Q: What does ML-r2SCAN with HSE06 band edges give for RhBi deposited on Si(110), with Te segregation (remark: this method failed a lab check)?
A: The electron barrier is 0.44 eV.

Q: What does ML-r2SCAN with HSE06 band edges give for ScSb on ZnO(000-1) (remark: this method failed a lab check)?
A: The electron barrier is 0.13 eV.